Surrogate-model predictions

At the ML-estimated HSE06 level, F on O's site next to interstitial K in HfO2 [Pca21] shows a neutral binding energy of 1.01 eV.
According to ML-predicted HSE06, a complex of Zn in place of one Ge atom and a V_Ge vacancy in germanium (remark: shallow levels aren't counted) has a position of the -1/-2 level above the VBM of 0.29 eV.
At the ML-HSE06 level, a N_Si substitution next to Ta on the Si site in diamond cubic Si (remark: shallow levels aren't counted) shows a position of the +1/0 level above the VBM of 0.05 eV.
According to ML-HSE06, Fe on Mo's site next to O on S's site in bulk 2H-MoS2 has a binding energy (positive if they attract) (Fermi level at the conduction band's bottom) of 0.01 eV.
According to ML-estimated HSE06, mobile interstitial Mn in the +1 charge state in ZrO2 [P42/nmc] (tetragonal) has an activation energy for migration of 1.92 eV.
According to surrogate HSE06, Li replacing a Ga atom next to Y substituting for Ga in wurtzite GaN [P63mc] has a binding energy (positive if they attract) (Li_Ga(0) + Y_Ga(0) → Li_Ga–Y_Ga(0)) of 0.35 eV.
At the ML-predicted DFT (r2SCAN) level, vanadium migration by the interstitial mechanism in InP [F-43m] (zinc-blende, charge 0) shows a migration barrier of 1.06 eV.
According to surrogate HSE06, the first-neighbour pair formed by interstitial Li and an interstitial Zn atom in wurtzite ZnO has a neutral complex dissociation energy of -0.32 eV.
According to ML-r2SCAN, interstitial Ru atoms, q = +4 in AlN (wurtzite) has a hopping barrier for long-range diffusion of 2.82 eV.
At the ML-predicted HSE06 level, a complex of B on the C site and Be substituting for Si in 3C-SiC [F-43m] shows a binding energy of the pair in charge state -1 of 1.58 eV.
At the estimated HSE06 level, the P_Si-H_i complex in quartz (SiO2) [P3221] shows a neutral binding energy of 4.17 eV.
At the estimated HSE06 level, an extra, interstitial Na atom beside a Mo atom occupying an In site in bixbyite In2O3 (remark: shallow levels aren't counted) shows a transition level above valence band (+3/+2) of 1.98 eV.
At the ML-predicted HSE06 level, an extra, interstitial Mn atom beside a vacant In site in crystalline InGaZnO4, with Ga and Zn ordered in rows (remark: shallow levels aren't counted) shows a E(+2/+1) − E_VBM of 1.11 eV.
According to ML-HSE06, the first-neighbour pair formed by a single Mg atom replacing Si and Zr substituting for Si in beta-Si3N4 [P63/m] has an energy lowering upon pairing, Mg_Si(-1) + Zr_Si(0) → Mg_Si–Zr_Si(-1) of 0.17 eV.
According to ML-estimated HSE06, the F_As-H_i pair in cubic BAs has a binding energy (positive if they attract) (F_As(+1) + H_i(0) → F_As–H_i(+1)) of 2.75 eV.
According to ML-HSE06, the first-neighbour pair formed by an extra F atom between lattice sites and the Mo-on-Sn substitution in rutile SnO2 has a binding energy (positive if they attract) (Mo_Sn(+1) + F_i(-1) → Mo_Sn–F_i(0)) of 0.72 eV.
At the ML-estimated HSE06 level, a single Ca atom replacing Ga with Cd substituting for Ga as its nearest neighbour in monoclinic Ga2O3 shows an energy lowering upon pairing, Ca_Ga(0) + Cd_Ga(0) → Ca_Ga–Cd_Ga(0) of 0.38 eV.
At the ML-predicted r2SCAN level, Cl_O–V_O pair with charge +3 in hexagonal La2O3 shows a migration barrier of 1.28 eV.
At the ML-HSE06 level, the Y-on-Mg substitution in the first coordination shell of H at an interstitial site in periclase (MgO) shows a binding energy of the pair in charge state 0 of 1.06 eV.
At the ML-HSE06 level, the W_Ga-V_As pair in zinc-blende GaAs [F-43m] shows a binding energy associated with W_Ga(0) + v_As(-1) → W_Ga–v_As(-1) of 1.4 eV.
At the surrogate HSE06 level, the first-neighbour pair formed by Ti on the Ge sublattice and a single H interstitial in α-quartz GeO2 shows a fixed-charge binding energy for Ti_Ge(0) + H_i(-1) → Ti_Ge–H_i(-1) of 0.59 eV.
At the estimated HSE06 level, Cd_i with charge +2 in HfZrO4 [Pc] (ordered ferroelectric) shows a migration energy of 1.78 eV.
According to ML-r2SCAN, substitutional Te on the C sublattice diffusing with a C vacancy [-2] in C (diamond-cubic) has an energy barrier for diffusion (excluding formation) of 9.84 eV.